Q: What does ML-r²SCAN give for hexagonal Zr₄C₂SbSe [#187]?
A: The elastic shear modulus is 86 GPa.

Q: What does ML-r²SCAN give for rhombohedral Rb₃Mg₂Sn₃I₁₃ [#146]?
A: The elastic shear modulus is 4.9 GPa.

Task: estimate the ML-r²SCAN+U+rVV10 result for ZnMn2O3 [Imm2].
Answer: elastic shear modulus 29 GPa

Q: What does ML-r²SCAN give for monoclinic SrGeV₂O₈ [#15]?
A: The elastic shear modulus is 41 GPa.

Q: What does ML-r²SCAN+U give for YScIrO6 [P-31c]?
A: The elastic shear modulus is 68 GPa.

Task: estimate the ML-r²SCAN result for hexagonal YZrNi₂Si₂ [#194].
Answer: elastic shear modulus 76 GPa

Q: What does ML-PBEsol give for monoclinic Hf₃Ti₄Sn₂ [#12]?
A: The elastic shear modulus is 50 GPa.

Task: estimate the ML-r²SCAN result for monoclinic RuIrSb₆ [#12].
Answer: elastic shear modulus 55 GPa

Task: estimate the ML-r²SCAN+rVV10 result for trigonal Cd₂Zn₂PS₂Br [#164].
Answer: elastic shear modulus 19 GPa

Task: estimate the ML-r²SCAN result for ScPdBP [P4/nmm].
Answer: elastic shear modulus 60 GPa

Task: estimate the ML-PBEsol result for hexagonal AlTi₂Mn₂N₃ [#194].
Answer: elastic shear modulus 137 GPa

Task: estimate the ML-r²SCAN result for orthorhombic BiRuS [#61].
Answer: elastic shear modulus 81 GPa

Q: What does ML-r²SCAN+rVV10 give for monoclinic In₆SnBi₂ [#12]?
A: The elastic shear modulus is 9 GPa.

Task: estimate the ML-r²SCAN result for MgTiSb2O8 [Immm].
Answer: elastic shear modulus 107 GPa

Task: estimate the ML-r²SCAN result for triclinic BaMgBeMoWN₆ [#2].
Answer: elastic shear modulus 36 GPa

Task: estimate the ML-r²SCAN+rVV10 result for Li2MgAs2 [P31m].
Answer: elastic shear modulus 28 GPa

Task: estimate the ML-r²SCAN+U result for rhombohedral Ni₂SnO₅ [#148].
Answer: elastic shear modulus 84 GPa

Q: What does ML-r²SCAN+rVV10 give for orthorhombic CsNaSiS₃ [#29]?
A: The elastic shear modulus is 10 GPa.

Q: What does ML-r²SCAN give for tetragonal Rh₂TaAl [#123]?
A: The elastic shear modulus is 116 GPa.

Task: estimate the ML-r²SCAN+rVV10 result for rhombohedral K₃CaY₃Te₇ [#160].
Answer: elastic shear modulus 20 GPa

Task: estimate the ML-r²SCAN result for orthorhombic Ti₂SiRh₃ [#65].
Answer: elastic shear modulus 79 GPa

Task: estimate the ML-r²SCAN result for rhombohedral protactinium pentoxide (Pa₂O₅) [#146].
Answer: elastic shear modulus 60 GPa

Q: What does ML-r²SCAN+rVV10 give for Tl8Sn2TeSe7 [Pm]?
A: The elastic shear modulus is 9 GPa.

Q: What does ML-r²SCAN give for orthorhombic SrYb₂Ni₃At₃H₆ [#19]?
A: The elastic shear modulus is 22 GPa.

Q: What does ML-PBEsol give for orthorhombic yttrium phosphide (YP) [#63]?
A: The elastic shear modulus is 58 GPa.

Task: estimate the ML-r²SCAN+rVV10 result for tetragonal KNi₁₄Te₂ [#123].
Answer: elastic shear modulus 41 GPa

Task: estimate the ML-r²SCAN+rVV10 result for orthorhombic GeTa₄Te₄ [#72].
Answer: elastic shear modulus 19 GPa

Task: estimate the ML-r²SCAN+rVV10 result for monoclinic LaAlTe₂ [#6].
Answer: elastic shear modulus 36 GPa

Task: estimate the ML-r²SCAN result for Ca2MgAs2 [Cmc21].
Answer: elastic shear modulus 31 GPa

Task: estimate the ML-r²SCAN+rVV10 result for orthorhombic Ag₂TeTi [#36].
Answer: elastic shear modulus 25 GPa

Q: What does ML-r²SCAN give for tetragonal LuGa₃S₆ [#75]?
A: The elastic shear modulus is 24 GPa.

Task: estimate the ML-r²SCAN result for tetragonal NdCo₂P₂ [#139].
Answer: elastic shear modulus 82 GPa